Sr2InZn [P2_1/m, no. 11] / ML-r2SCAN meta-GGA / longitudinal sound speed 3.27 km/s
HfNi5Ge2 [Immm] / ML-r2SCAN meta-GGA / longitudinal sound speed 5.33 km/s
Ni9ScTi2 [P4/mmm] / ML-r2SCAN meta-GGA / longitudinal sound speed 6.39 km/s
Sr3Pd4Ga2 [C2/m, no. 12] / ML-r2SCAN meta-GGA / longitudinal sound speed 3.66 km/s
Mg5ZrAl10 [P-1, no. 2] / ML-r2SCAN meta-GGA / longitudinal sound speed 6.59 km/s
Ga5Cr4Se [R-3m, no. 166] / ML-r2SCAN meta-GGA / longitudinal sound speed 4.43 km/s
MgTiO(BO3) [P21/c] / ML-r2SCAN+U / longitudinal sound speed 8.60 km/s
ScF3 (scandium trifluoride) [R3, no. 146] / ML-r2SCAN meta-GGA / longitudinal sound speed 4.18 km/s
UAu2Si2 [I4/mmm, no. 139] / ML-r2SCAN meta-GGA / longitudinal sound speed 3.94 km/s
Sr2B5O9F [Pnn2, no. 34] / ML-r2SCAN meta-GGA / longitudinal sound speed 6.31 km/s
VZrAl2 [P4/mmm, no. 123] / ML-r2SCAN meta-GGA / longitudinal sound speed 6.41 km/s
Mg4IrZn [I4/mcm, no. 140] / ML-r2SCAN meta-GGA / longitudinal sound speed 4.34 km/s
Ba3AlInBi7 [C2, no. 5] / ML-r2SCAN+rVV10 / longitudinal sound speed 2.52 km/s
Y2Sc2O [P4/mmm, no. 123] / ML-r2SCAN meta-GGA / longitudinal sound speed 5.61 km/s
Sr2PdGe2 [C2/m, no. 12] / ML-r2SCAN meta-GGA / longitudinal sound speed 3.91 km/s
Ti2NiO4 [Imma, no. 74] / ML-r2SCAN+U / longitudinal sound speed 7.63 km/s